TiPdZn (P-3m1, #164) by ML-r²SCAN => interband ε2 (0.75 eV) 55
Y$_2$GaP$_3$ (Pnma, #62) by ML-r2SCAN+rVV10 => interband ε2 (0.75 eV) 5.4
Hf$_5$Rh$_4$Ir (Imm2, #44) by ML-r²SCAN => interband ε2 (0.75 eV) 45.8
Ba$_7$Au$_2$Na (I4/mmm, #139) by ML-r²SCAN => interband ε2 (0.75 eV) 36.0
Y$_2$Sn$_3$Si (P6$_3$/mmc, #194) by ML-r²SCAN => interband ε2 (0.75 eV) 56
Ca$_2$GaSn$_3$ (Fm-3m, #225) by ML-r²SCAN => interband ε2 (0.75 eV) 67
Ti$_2$Mo$_2$Ni (I4/mmm, #139) by ML-r²SCAN => interband ε2 (0.75 eV) 61
ThMn$_6$Ga$_2$Sn$_4$ (P6/mmm, #191) by ML-r²SCAN => interband ε2 (0.75 eV) 48.1
Pd$_4$LiAu (P4/mmm, #123) by ML-r²SCAN => interband ε2 (0.75 eV) 45.6
MgZnP$_2$Ru$_4$ (Amm2, #38) by ML-r²SCAN => interband ε2 (0.75 eV) 33.3
Tb$_2$Sm$_6$Cu$_5$Sn$_6$Sb$_4$ (Pm, #6) by ML-r2SCAN+rVV10 => interband ε2 (0.75 eV) 21.6
V$_2$MoZn (P4/mmm, #123) by ML-r²SCAN => interband ε2 (0.75 eV) 48.8
Zn$_4$BiSb$_3$Se$_4$ (Imm2, #44) by ML-r2SCAN+rVV10 => interband ε2 (0.75 eV) 2.28
La$_2$Dy$_9$In$_{11}$Cu$_{12}$ (P-42m, #111) by ML-r²SCAN => interband ε2 (0.75 eV) 36.7
Sr3PdP4 (Immm) by ML-r²SCAN => interband ε2 (0.75 eV) 3.44
Sr3AuGa3Si2 (P-62m) by ML-r²SCAN => interband ε2 (0.75 eV) 15.9